Estimates for ideal, clean interfaces

When Ta-terminated tungsten carbide-type TaN (10−11) covered by Ni (111) is calculated with ML-predicted r²SCAN+rVV10 (remark: this method has passed no lab check, and failed one on pairs that react), the work of separation is 4.58 J m-2.
When body-centered cubic V (100) on top of tetragonal VNi3 (112) is calculated with ML-predicted r²SCAN+rVV10, the work of separation is 4.53 J m-2.